A fitted model's guesses for known or invented materials:

ML-r2SCAN+rVV10 run on single-layer arsenene supported on NbN(100) finished: unrelaxed interfacial cleavage energy = 1.36 J m-2
ML-r2SCAN+rVV10 run on single-layer BiOI supported on NbSe2 finished: unrelaxed interfacial cleavage energy = 0.24 J m-2